Estimates from a network trained on simulations for real and hypothetical materials (not calculations)

Calculations on C₁₂H₁₂BrNO₅ [P2₁, monoclinic] with ML-r2SCAN (remark: without LO-TO splitting) yield a maximum zone-center phonon frequency (no LO-TO splitting) of 3307 1/cm.
Calculations on La2CrMoO6 [C2/m] with ML-r2SCAN+U (remark: without LO-TO splitting) yield a maximum zone-center phonon frequency (no LO-TO splitting) of 697 1/cm.